Rough figures, taken from calculations and perturbed at random

| Formula | System | Theory | Remark | Thermodynamic +1/0 level above the valence band [eV] |
|---|---|---|---|---|
| monoclinic ZrO2 | Ge_Zr-La_Zr pair | approximate HSE06 | the host may rearrange around Ge_Zr–La_Zr(+1) | -0.05 |